Neural-network predictions for known or invented materials (not simulated directly):

We ran ML-r2SCAN on CrMoO6 (chromium molybdenum oxide) (Pmmn) and found that its low-frequency dielectric constant is 15.5.
We ran ML-r2SCAN with HSE06 band edges on a Ti3Pd5 contact on ZnS (110) (remark: this method failed a lab check) and found that its n-type barrier height is 1.22 eV.
When an orthorhombic SiS2 (110)/tetragonal AlInAs2 (001) [zincblende (100)] junction is calculated with ML-r2SCAN+rVV10 (remark: this method failed a lab check), the separation work is 0.21 J m⁻².
When intermetallic Cu2CrTc3 (P3m1) is calculated with ML-r2SCAN+rVV10, the formation energy from the elements is 0.12 eV atom⁻¹.